However they are worded, all statements below give machine-learned estimates of the named method's results, not calculations or measurements. Some random noise has been added.

ML-predicted HSE06 | a complex of one Pt atom in place of a host Zn atom and H at a site normally held by Te at nearest-neighbour separation in zinc-blende ZnTe | neutral-pair binding energy (positive when the pair is more stable than its separate neutral parts) | 2.4 eV
The predicted binding energy (cost of moving the two defects far apart, all species neutral) for Ag on the W sublattice paired with a vacant W site at nearest-neighbour distance in bulk 2H-WS2, using ML-predicted HSE06, is 0.6 eV.
We consider the C_i defect and an interstitial Cu atom on neighbouring sites in Ge, for which the ML-predicted HSE06 neutral binding energy (referenced to the two isolated neutral defects, positive if pairing is favoured) is 1.36 eV.
Estimated segregation energy (best interface site versus semiconductor bulk, negative values favour pile-up) for an interstitial Cl atom at an interface site in the ZrSi2/Ge(001) stack (remark: an idealized interface) (ML-predicted r2SCAN): about -3.0 eV.
